Machine-learning estimates, not calculations

According to ML-estimated r²SCAN+rVV10, a film of cubic Co (110) on cubic PrHg (110) has an ideal work of separation of 3.08 J m-2.
According to ML-estimated r²SCAN+rVV10, a film of hexagonal Ni$_{3}$N (11-21) on hexagonal Re (0001) has an ideal work of separation of 4.79 J m-2.
According to ML-estimated r²SCAN+rVV10, R-3m KLaS2(10-11) on P-3m1 MgI2(0001) has an ideal work of separation of 0.2 J m-2.
According to ML-estimated r²SCAN+rVV10, P63/mmc TaS2(0001) on Pm-3m FeNi3(110) has an ideal work of separation of 2.17 J m-2.
According to ML-estimated r²SCAN+rVV10, a film of cubic AlSb (111)B on orthorhombic BaI$_{2}$ (001) has an ideal work of separation of 0.36 J m-2.
At the ML-estimated r²SCAN+rVV10 level, Ni₃Se₂ (01-12)/Rb₂PtCl₆ (110) (remark: this method failed a lab check: work of separation) shows an ideal work of separation of 0.22 J m-2.
At the ML-estimated r²SCAN+rVV10 level, a film of hexagonal V$_{2}$AlC (0001) on cubic BaTe (100) (remark: this method failed a lab check: work of separation) shows an ideal work of separation of 1.4 J m-2.
At the ML-estimated r²SCAN+rVV10 level, a film of cubic ZrO$_{2}$ (110) on tetragonal Sr$_{4}$P$_{2}$O (110) shows an ideal work of separation of 1.02 J m-2.
At the ML-estimated r²SCAN+rVV10 level, a film of orthorhombic SrZrO$_{3}$ (001) on cubic LiF (100) shows an ideal work of separation of 0.54 J m-2.
At the ML-estimated r²SCAN+rVV10 level, a film of cubic YIr$_{2}$ (111) on cubic Na$_{2}$S (111) (remark: this method failed a lab check: work of separation) shows an ideal work of separation of 1.31 J m-2.
According to ML-estimated r²SCAN+rVV10, the Al$_{2}$O$_{3}$ (0001) (corundum type)–Pt$_{3}$Sn (111) interface (remark: this method failed a lab check: a work of adhesion's change between two substrates) has an ideal work of separation of 1.15 J m-2.
According to ML-estimated r²SCAN+rVV10, a film of tetragonal HfO$_{2}$ (100) on rhombohedral Ga$_{2}$O$_{3}$ (01-12) has an ideal work of separation of 2.15 J m-2.
At the ML-estimated r²SCAN+rVV10 level, a film of cubic HfN (100) on trigonal ZrSe$_{2}$ (0001) (remark: this method failed a lab check: work of separation) shows an ideal work of separation of 1.57 J m-2.
At the ML-estimated r²SCAN+rVV10 level, a film of cubic Ag (110) on orthorhombic RuP$_{2}$ (010) (remark: this method failed a lab check: work of separation) shows an ideal work of separation of 1.74 J m-2.
At the ML-estimated r²SCAN+rVV10 level, Pm-3m HfIr3(100) on F-43m LiZnP(110) (remark: this method failed a lab check: work of separation) shows an ideal work of separation of 3.75 J m-2.
At the ML-estimated r²SCAN+rVV10 level, a film of hexagonal Zr$_{2}$InN (0001) on orthorhombic CaSnO$_{3}$ (100) (remark: this method failed a lab check: work of separation) shows an ideal work of separation of 4.29 J m-2.
According to ML-estimated r²SCAN+rVV10, P21212 Pd7Se4(100) on P63/mmc PtSb(10-10) has an ideal work of separation of 1.7 J m-2.
According to ML-estimated r²SCAN+rVV10, P-3m1 Ag2F(10-10) on Cmcm TaB(001) has an ideal work of separation of 3.03 J m-2.
According to ML-estimated r²SCAN+rVV10, Fm-3m LaSb(100) on Im-3m Ta(100) has an ideal work of separation of 2.53 J m-2.
According to ML-estimated r²SCAN+rVV10, a film of hexagonal Pt$_{2}$Ge (10-10) on cubic YPt$_{2}$ (100) has an ideal work of separation of 3.62 J m-2.
According to ML-estimated r²SCAN+rVV10, a film of cubic LaZn (111) on cubic K$_{2}$Pt (111) (remark: this method failed a lab check: work of separation) has an ideal work of separation of 1.76 J m-2.
At the ML-estimated r²SCAN+rVV10 level, Immm V3B4(001) on F-43m InP(100) (remark: this method failed a lab check: work of separation) shows an ideal work of separation of 3.44 J m-2.
According to ML-estimated r²SCAN+rVV10, a film of cubic Ag (111) on cubic ZnCr$_{2}$O$_{4}$ (111) (remark: this method failed a lab check: work of separation) has an ideal work of separation of 1.05 J m-2.
At the ML-estimated r²SCAN+rVV10 level, a film of cubic InP (110) on cubic CdTe (110) shows an ideal work of separation of 0.51 J m-2.
According to ML-estimated r²SCAN+rVV10, a film of cubic MgAg (110) on hexagonal Ta$_{4}$AlC$_{3}$ (0001) has an ideal work of separation of 3.11 J m-2.
At the ML-estimated r²SCAN+rVV10 level, a film of monoclinic Ni$_{3}$Sn$_{4}$ (001) on hexagonal BaAgSb (10-10) (remark: this method failed a lab check: work of separation) shows an ideal work of separation of 1.03 J m-2.
At the ML-estimated r²SCAN+rVV10 level, a film of cubic SnTe (111) on rhombohedral KLuS$_{2}$ (10-14) shows an ideal work of separation of 0.38 J m-2.
According to ML-estimated r²SCAN+rVV10, a film of cubic Rh (100) on cubic SiGe (110) (remark: this method failed a lab check: work of separation) has an ideal work of separation of 4.88 J m-2.
According to ML-estimated r²SCAN+rVV10, a film of cubic Co$_{2}$MnSn (110) on tetragonal Cu$_{2}$CdSiTe$_{4}$ (001) (remark: this method failed a lab check: work of separation) has an ideal work of separation of 1.23 J m-2.
According to ML-estimated r²SCAN+rVV10, a film of monoclinic Lu$_{2}$WO$_{6}$ (001) on cubic UO$_{3}$ (110) has an ideal work of separation of 1.68 J m-2.
At the ML-estimated r²SCAN+rVV10 level, P6/mmm NbB2(10-11) on P63/mmc AlTi4N3(0001) shows an ideal work of separation of 4.69 J m-2.
According to ML-estimated r²SCAN+rVV10, Ni(111) on YAlO3(100) (orthorhombic perovskite structure) (remark: this method failed a lab check: a work of adhesion's change between two substrates) has an ideal work of separation of 1.51 J m-2.